Compound	Theory	Density [g/cm³]
amorphous Ge14As18Sb28S40 (at.%)	an ML model of a learned potential	4.21
amorphous Ga49Si23Te28 (at.%)	an ML model of a learned potential	4.75
amorphous Ge29Sb18Se6S47 (at.%)	an ML model of a learned potential	3.84
amorphous Al52Ga48 oxide	an ML model of a learned potential	3.63
amorphous Si4As14Te82 (at.%)	an ML model of a learned potential	5.55
amorphous As46Sb17S37	an ML model of a learned potential	3.99
amorphous Ge14Sb24Se43S19 (at.%)	an ML model of a learned potential	4.35
amorphous Se86Ta14 oxynitride with 20% N	an ML model of a learned potential	4.35
amorphous La0.5Si0.33Al0.17O0.939N0.484	an ML model of a learned potential	4.90
amorphous Si51Sc39Ti10 oxynitride with 19% N	an ML model of a learned potential	3.09
amorphous Al35Y27As26La12 oxide	an ML model of a learned potential	4.35
amorphous (SiO2)0.658(Y2O3)0.266(TiO2)0.076	an ML model of a learned potential	3.61
amorphous (SiO2)0.592(Sc2O3)0.239(Y2O3)0.099(La2O3)0.07	an ML model of a learned potential	3.73
amorphous Y0.69Ta0.22Al0.09O1.106N0.409	an ML model of a learned potential	5.69
amorphous As20Sb14Se26S40 (at.%)	an ML model of a learned potential	3.82
amorphous Si72La23Al5 oxide	an ML model of a learned potential	3.22
amorphous Al44Si31Ta17La8 oxide	an ML model of a learned potential	3.87
amorphous Ge45Sc21Se4S30	an ML model of a learned potential	4.00
amorphous Ge52Te48	an ML model of a learned potential	5.38
amorphous Sr0.42Si0.37Mg0.21O0.946N0.283	an ML model of a learned potential	3.65
amorphous Si0.55La0.35Ta0.1O1.364N0.341	an ML model of a learned potential	4.70
amorphous (TiO2)0.42(SrO)0.3(SiO2)0.28	an ML model of a learned potential	3.80
amorphous Si10Ge8Se58S24	an ML model of a learned potential	3.22
amorphous Si0.36La0.34Y0.3O1.51N0.114	an ML model of a learned potential	4.83
amorphous (SiO2)0.93(Sc2O3)0.07	an ML model of a learned potential	2.30
amorphous Ga75Al25 oxynitride with 39% N	an ML model of a learned potential	4.09
amorphous Ge13Sb8S79 (at.%)	an ML model of a learned potential	2.58
amorphous Al0.48Ta0.43Ti0.09O1.18N0.53	an ML model of a learned potential	5.62
amorphous Si46Mg36Al18 oxide	an ML model of a learned potential	2.58
melt-quenched amorphous 31.9La2O3–51.9SiO2–16.3Al2O3 (mol%)	an ML model of a learned potential	4.39
amorphous Ge oxide	an ML model of a learned potential	3.11
amorphous Ge49Ta40Ti11 oxide	an ML model of a learned potential	4.77